Rough figures, taken from calculations and perturbed at random.

Method: approximate HSE06+SOC; property: valence band offset ΔEv (positive if lower in In0.25Ga0.75P); structure: In0.5625Ga0.4375P/In0.25Ga0.75P on GaAs(001); value: 0.1 eV.
Method: approximate r²SCAN; property: vacancy formation energy (Evf); structure: V_W-mediated Ta_W diffusion in wolfram (Im-3m, no. 229, bcc); value: 3.58 eV.
In the case of a defect pair of lithium at an interstitial site and boron replacing gallium in zinc-blende gallium monoarsenide (F-43m, no. 216), the pair binding energy (Fermi level at the conduction band minimum, positive if bound) from approximate HSE is about -0.31 eV.
Our approximate PBE0 estimate of the pair binding energy ((Si_Zr-V_O)^{-} from Si_Zr^{-} + V_O^{0}, positive if bound) for a defect pair of an oxygen vacancy and silicon replacing zirconium in monoclinic zirconium(IV) oxide is 1.0 eV.
Based on approximate PBE0, the pair binding energy ((Si_In-O_i)^{2+} from Si_In^{+} + O_i^{+}, positive if bound) for a defect pair of an oxygen self-interstitial and silicon replacing indium in bixbyite diindium trioxide (Ia-3, no. 206) is estimated at about 0.53 eV.
The approximate r²SCAN value of the barrier to long-range migration in three dimensions for Co migration by the vacancy mechanism in NiSi2 (Fm-3m, fluorite-type, on Ni's site, paired with a vacancy of Ni) (remark: The final single points moved r2SCAN's barrier by +0.30 eV, so it depends on the k-points, or on which electronic state a run finds; In r2SCAN the search met a form with two or more host atoms on other elements' sites, 2.0 eV under the path's top; The r2SCAN search in 96 sites also met a path whose top is at only about 3.0 eV) is 4.44 eV.
If you need the barrier to long-range migration in three dimensions for nickel hopping between interstitial positions in germanium (Fd-3m, no. 227, diamond-cubic, net charge 0), approximate HSE gives 0.37 eV.
Question: For Ti3Au on O-terminated diamond(100) (remark: this method failed its lab check), what is the p-type Schottky barrier height in approximate r²SCAN with HSE06 band edges? Answer: 2.30 eV.
Note on Cr in Ru at 450 K: solute segregation energy at the strongest trapping site with approximate r²SCAN is -0.08 eV.
Estimated p-type Schottky barrier height for RhO2 on GaP(110) (remark: this method failed its lab check) (approximate r²SCAN with HSE06 band edges): about 0.4 eV.
The approximate r²SCAN+rVV10 with HSE06 band edges value of the valence band offset ΔEv (positive if lower in SnS) for the 2D heterostructure SnS/In2Se3-tet (remark: this method failed a lab check: barrier for holes) is about -0.77 eV.
The approximate HSE result for the (+/0) donor level below the conduction band of a substitutional sulfur dopant in diamond-cubic germanium is about 0.5 eV.
At the approximate HSE level, the E_seg (relative to bulk GaN) for In in place of Al or Ga at the interface of Al0.25Ga0.75N on GaN(0001) (2.85×10¹⁴ per cm²) is about 0.00 eV.
The barrier to long-range migration in three dimensions that approximate r²SCAN assigns to copper hopping between interstitial positions in germanium (Fd-3m, no. 227, diamond-cubic, singly positive) (remark: The lowest form's or the saddle's largest moves, in the smaller cell and then in HSE06, add up to over 0.8 Å, so HSE06's value is less sure) is 0.2 eV.
The pair binding energy ((C_Si-V_Si)^{+} from C_Si^{0} + V_Si^{0} + h⁺, positive if bound) for a defect pair of a silicon vacancy and antisite carbon on the silicon sublattice in 4H-carborundum (P6_3mc, no. 186) (remark: C_Si–v_Si(+1) can rearrange into a lower defect; C_Si–v_Si can rearrange into a lower defect; v_Si can rearrange into a lower defect), according to approximate HSE, is about 1.09 eV.
In approximate r²SCAN, the pair binding energy ((Cl_S-Re_Mo)^{+} from Cl_S^{0} + Re_Mo^{+}, positive if bound) associated with a defect pair of rhenium replacing molybdenum and chlorine replacing sulfur in 2H-moly disulfide (P6_3/mmc, no. 194) (remark: the donor level of Re_Mo is probably too deep) is -0.1 eV.
System: Be replacing Ge or Si at the interface between Si0.75Ge0.25 and the Si(110) substrate (impurity sheet density 1.19×10¹⁴ cm⁻²) (remark: the alloy is an ordered stand-in); functional: approximate HSE; partition energy ΔE_part (Si0.75Ge0.25 − Si): about -0.38 eV.
The solute-vacancy binding energy (positive = attractive) obtained with approximate r²SCAN for V_Ta-mediated Si_Ta diffusion in elemental tantalum (Im-3m, no. 229, bcc) is 0.54 eV.
